Estimated by a model fitted to DFT

Task: estimate the ML-r²SCAN+rVV10 result for YSi2(101) [I4_1/amd] with a NbRh3(100) [Pm-3m] overlayer.
Answer: work of interfacial separation 4.7 J m⁻²

Q: What does ML-r²SCAN+rVV10 give for MoSi2(001) [I4/mmm] with a SrGa4(101) [I4/mmm] overlayer?
A: The work of interfacial separation is 1.92 J m⁻².

Q: What does ML-r²SCAN+rVV10 give for Nb(100) [Im-3m] with a Ni(100) [Fm-3m] overlayer?
A: The work of interfacial separation is 4.38 J m⁻².

Task: estimate the ML-r²SCAN+rVV10 result for Si2N2O(100) [Cmc2_1] with a Ta3N5(001) [Cmcm] overlayer.
Answer: work of interfacial separation 1.77 J m⁻²

Q: What does ML-r²SCAN+rVV10 give for the MoSi2(101) (molybdenum disilicide structure)/Cd(0001) interface (remark: this method has passed no lab check, and failed one on pairs that react)?
A: The work of separation (WoS) is 1.5 J m⁻².

Task: estimate the ML-r²SCAN+rVV10 result for TaS2(0001) [P6_3/mmc] with a NbIr3(110) [Pm-3m] overlayer.
Answer: work of interfacial separation 2.25 J m⁻²

Task: estimate the ML-r²SCAN+rVV10 result for Bi2GeTe4(0001) [R-3m] with a PtGe(001) [Pnma] overlayer (remark: this method failed a lab check: work of separation).
Answer: work of interfacial separation 0.55 J m⁻²

Task: estimate the ML-r²SCAN+rVV10 result for AlSb(110) [F-43m] with a BaNb2O6(010) [C222_1] overlayer.
Answer: work of interfacial separation 1.04 J m⁻²

Q: What does ML-r²SCAN+rVV10 give for Ge2Sb2Te5(0001) [P-3m1] with a Nb3Au(111) [Pm-3n] overlayer (remark: this method failed a lab check: work of separation)?
A: The work of interfacial separation is 2.64 J m⁻².

Task: estimate the ML-r²SCAN+rVV10 result for TaMoN(001) [P4/nmm] with a Bi(0001) [R-3m] overlayer.
Answer: work of interfacial separation 0.83 J m⁻²

Task: estimate the ML-r²SCAN+rVV10 result for MoN(10-11) [P6_3mc] with a V(100) [Im-3m] overlayer.
Answer: work of interfacial separation 4.95 J m⁻²

Task: estimate the ML-r²SCAN+rVV10 result for NbRuSb(110) [F-43m] with a SrMg(100) [Pm-3m] overlayer (remark: this method failed a lab check: work of separation).
Answer: work of interfacial separation 2.37 J m⁻²

Q: What does ML-r²SCAN+rVV10 give for CaUO4(01-12) [R-3m] with a Ni(111) [Fm-3m] overlayer (remark: this method failed a lab check: work of separation)?
A: The work of interfacial separation is 1.71 J m⁻².

Task: estimate the ML-r²SCAN+rVV10 result for Pm-3n Mo3Ge(110) on Pnnm CaCl2(010) (remark: this method failed a lab check: work of separation).
Answer: work of interfacial separation 0.94 J m⁻²

Task: estimate the ML-r²SCAN+rVV10 result for BeSe(110) [F-43m] with a TiSe2(0001) [P-3m1] overlayer (remark: this method failed a lab check: work of separation).
Answer: work of interfacial separation 0.22 J m⁻²

Task: estimate the ML-r²SCAN+rVV10 result for TiSb2(101) [I4/mcm] with an Ir2P(111) [Fm-3m] overlayer.
Answer: work of interfacial separation 2.7 J m⁻²